# Predictions of a model fitted to DFT for possibly hypothetical materials

Within ML-DFT-r2SCAN, Gd$_2$SiRuO$_6$ (P2/m) is found to have an ω$_{LO}$,max at Γ of 924 1/cm. Y$_2$ErMg$_8$Ga$_6$Co$_2$ (C2/m) was studied in ML-DFT-r2SCAN, where its solar-weighted absorptance of an optically thick sample equals 38.7 %. Within ML-r²SCAN+rVV10 shifted to the HSE06 gap, La2SbN (Pnma) is found to have an ideal solar cell efficiency for a 0.5 μm thick absorber with direct absorption only of 17.8 %. U$_2$OsAl$_3$ (P6$_3$/mmc) was studied in ML-DFT-r2SCAN, where its interband imaginary permittivity ε″ at 2 eV equals 27.0. As at an interstitial site (As$_\text{i}$) in CdZnGe$_2$P$_4$ (I$\bar{4}$) was studied in ML-r²SCAN, against HSE06's band edges, where its deepest defect level measured from the nearest band edge equals 0.75 eV. Within ML-DFT-r2SCAN, HfIrPtPd (Amm2) is found to have an interband imaginary permittivity ε″ at 2 eV of 21.5. Y$_2$(SeO$_3$)$_3$ (yttrium selenite) (P6$_3$/m) was studied in ML-DFT-r2SCAN, where its Poisson's coefficient ν equals 0.258. Within ML-DFT-r2SCAN, the (100) surface of Cu8Si (Fmmm) is found to have a directionally averaged tensile surface stress of 2.30 N/m. RhCr$_2$Fe (P4/mmm) was studied in ML-DFT-r2SCAN, where its dip reflectance equals 55.5 %. Within ML-r²SCAN+rVV10, Cs$_{10}$Zr$_2$PbSe$_2$S$_8$ (P3m1) is found to have a hole DOS mass m$_{dh}$ of 10.4 m_e. Ni9Zn2Ga (P-3m1) was studied in ML-DFT-r2SCAN, where its real part of the dielectric constant at a wavelength of 633 nm equals -11.8. Within ML-r²SCAN+U and HSE06, NiRhTaO6 (P42nm) is found to have a maximum longitudinal piezoelectric coefficient d$_{33}$* of 5.4 pC/N. BaZrO$_3$(110) [Pm$\bar{3}$m] on an InGaP$_2$(112) [P$\bar{4}$m2] [zincblende (110)] substrate, lattice match 3 was studied in ML-r²SCAN+rVV10, where its dipole potential step across the interface equals -1.57 eV. Rb2Pt2Ge (I4/mmm) was studied in ML-DFT-r2SCAN, where its worst-axis resistivity scaling figure of merit ρ$_0$ × λ equals 186 ×10⁻¹⁶ Ω m². Within ML-DFT-r2SCAN, Ba$_2$OsN$_4$ (P2$_1$/m) is found to have a cohesive energy of 5.15 eV atom⁻¹. Within ML-r²SCAN+rVV10 with HSE06 band edges, the WSe$_2$(0001) [P6$_3$/mmc]/BaSnS$_3$(110) [Pm$\bar{3}$m] heterointerface is found to have a band offset CBM(WSe$_2$) − CBM(BaSnS$_3$) of 1.60 eV. Within ML-r²SCAN+rVV10, W(110) on NaCl(110) (rock salt structure) is found to have an equilibrium interfacial distance d$_0$ of 2.55 Å. Within ML-r²SCAN+U, BaFeCa$_2$F$_8$ (P$\bar{1}$) is found to have an average phonon wavenumber of 231 1/cm. Within ML-DFT-r2SCAN, La$_2$CuAu$_3$ (Pmm2) is found to have an interband imaginary permittivity ε″ at 3 eV of 8.1. Sr$_3$PdCu$_2$ (P4/mmm) was studied in ML-DFT-r2SCAN, where its plasma frequency along the direction where it is highest equals 4.55 eV. RaTi2O5 (C2) was studied in ML-DFT-HSE06, where its RI equals 2.12. Within ML-r²SCAN+rVV10, SrAl2Ge2As2 (R-3m) is found to have an elastic constant C$_{33}$ of 115 GPa. Within ML-r²SCAN shifted to the HSE06 gap, PtP2Se6 (Pmna) is found to have a long-wavelength limit of the optical refractive index n$_∞$ of 3.08. Within ML-r²SCAN + spin-orbit coupling, K$_4$Na$_3$MnHg$_3$As$_5$S$_{20}$ (I$\bar{4}$) is found to have a valence-band spin-splitting constant of 0.0719 eV Å.